# Estimates from a network trained on simulations for possibly hypothetical materials (not calculations)

amorphous As78Ta22 oxynitride with 10% N was studied in an ML model of a learned potential, where its density equals 4.6 g/cm³. Within ML-r2SCAN, RhYC (Imma, orthorhombic) is found to have an energy of formation of -0.5 eV per atom. Pt3Ni7 (Pmm2, orthorhombic) was studied in ML-r2SCAN, where its energy of formation equals -0.1 eV per atom. Within ML-HSE06 with spin–orbit coupling, the InxAl1−xP (x = 0.375)/InxAl1−xAs (x = 0.6875) heterojunction (substrate: InP(001)) (remark: this method failed a lab check) is found to have an electron barrier from the first layer into the second of -0.3 eV. LaSe2F (Pm, monoclinic) was studied in ML-r2SCAN+rVV10, where its hole mass equals 0.8 m_e. ordered Zr0.25Hf0.75C (R-3m, rhombohedral) was studied in ML-r2SCAN, where its shear modulus equals 189 GPa. Within ML-r2SCAN with HSE06 band edges, a Hf2Ga/GaN (0001) Schottky contact (remark: this method failed a lab check) is found to have an electron barrier of 0.5 eV. Within ML-r2SCAN with HSE06 band edges, Cl_O in Sc2BaSi3O10 (P21/m, monoclinic) (remark: further charges may be stable) is found to have a transition level above valence band (+1/0) of 5.3 eV. K2Te (110) deposited on LaVO4 (001) was studied in ML-r2SCAN+rVV10 (remark: this method failed a lab check), where its work of separation equals 0.6 J/m². Within ML-r2SCAN, Cd2Mg (P6/mmm, hexagonal) is found to have a predicted band gap of 0.0 eV. LaB6 (111) deposited on InTe (100), coincidence cell 3 was studied in ML-r2SCAN+rVV10 (remark: this method failed a lab check), where its work of separation equals 0.7 J/m². Within ML-r2SCAN, ScGeBO5 (C2/c, monoclinic) (remark: without LO-TO splitting) is found to have a top optical phonon of 1036 cm⁻¹.